Values estimated by a neural network for possibly hypothetical materials (not calculations):

We ran ML-r²SCAN on KNaRbGaF6 (space group P42/mmc) and found that its electronic permittivity by r2SCAN is 2.03.

We ran ML-r2SCAN+rVV10 on the lithium–arsenic anti-site defect pair in La3Li3As4 (space group No. 220) (charge: 0) and found that its energy to exchange two nearby atoms is 3.53 eV.

When Ba4Zr3TeO12 (space group Im-3m) is calculated with ML-GGA-PBEsol, the shear modulus is 85 GPa.

When K0.5Ag0.5NbO3/La0.5Bi0.5Sc0.5In0.5O3, (001) orientation, at the in-plane lattice constant of KSbO3 is calculated with an ML model of a dielectric-dependent hybrid + SOC (remark: this method failed a lab check), the electron barrier from the first layer into the second is 1.75 eV.